All results below come from a machine-learned surrogate that estimates what the named method would give; none is a calculation or measurement. Some random noise has been added.

The ML-predicted r2SCAN functional places the segregation energy (negative when the best interface site is more stable than a site inside the semiconductor) for interstitial Zn at the interface of PtGe2 on Si(001) (remark: an idealized interface) at -2.5 eV.
ML-predicted r2SCAN predicts the interface segregation energy (referenced to the dopant inside the semiconductor, negative if the best interface site attracts it) for Pt at an interstitial site at the plane of contact between NbGe2 and Si(001) (remark: an idealized interface) to be -2.13 eV.
[ML-predicted r2SCAN] The interface segregation energy for S on the Si sublattice at the junction of VGe2 (CrSi2 type) and SiGe(110) (remark: an idealized interface) is -2.47 eV.
What does ML-predicted r2SCAN give for the interface segregation energy of the Ti_i defect at an interface site in the YB2 (relaxed from COD 1510853)/Ge(001) stack (remark: an idealized interface)? -2.8 eV.
Estimated interface segregation energy for an extra B atom between lattice sites at the Si(001) face beneath a layer of TaGe2 (CrSi2 type) (remark: an idealized interface) (ML-predicted r2SCAN): about -3.5 eV.
ML-predicted r2SCAN predicts the segregation energy (best interface site versus semiconductor bulk, negative values favour pile-up) for N on the Si sublattice placed at the NbGe2-on-Si(001) interface (remark: an idealized interface) to be -2.1 eV.
When Mg on a host lattice site in the interfacial region of Al/Si(111) (remark: an idealized interface) is treated with ML-predicted r2SCAN, the interfacial segregation energy is -1.81 eV.
The table lists the ML-predicted r2SCAN dopant segregation energy for an extra Mo atom between lattice sites at the buried interface of RhGe (MnP type)-covered Si(001) (remark: an idealized interface) as -2.9 eV.
We report the ML-predicted r2SCAN segregation energy per atom (most stable interface position minus a position inside the semiconductor) for the Ta_i defect in the interfacial region of LaGe/Si(001) (remark: an idealized interface) as about -2.0 eV.
Density functional theory with ML-predicted r2SCAN puts the minimum segregation energy (interface minus semiconductor interior, at the most favourable site) for the C_i defect at the interface of Rh2Sn on Si(111) (remark: an idealized interface) at -1.9 eV.
The ML-predicted r2SCAN prediction for the minimum segregation energy (interface minus semiconductor interior, at the most favourable site) of one B atom in an interstitial position in the interfacial region of Cr (bcc)/SiGe(001) (remark: an idealized interface) is -0.4 eV.
ML-predicted r2SCAN | the Zn interstitial at the interface between Ti (hcp) and Ge(001) (remark: an idealized interface) | bulk-to-interface segregation energy | about -2.36 eV
ML-predicted r2SCAN | Zr at an interstitial site at the interface of amorphous TaYO4 on Si(001) (remark: an idealized interface; a learned potential made the glass) | best-site segregation energy | -1.3 eV
The ML-predicted r2SCAN number for the dopant segregation energy of S at a site normally held by Si at the interface of Si(001) with an overlayer of ZrNi2Si2 (relaxed from COD 1530965) (remark: an idealized interface) is about -2.2 eV.
The short answer is that the ML-predicted r2SCAN interface segregation energy (referenced to the dopant inside the semiconductor, negative if the best interface site attracts it) for the Zn interstitial where amorphous Al0.8Y0.2O1.5 meets Ge(001) (remark: an idealized interface; a learned potential made the glass) is -2.58 eV.
We consider the B_i defect at the interface of amorphous Dy2O3 on SiGe(001) (remark: an idealized interface; a learned potential made the glass), for which the ML-predicted r2SCAN dopant segregation energy (positive if the dopant prefers the semiconductor interior to every interface site) is -2.7 eV.
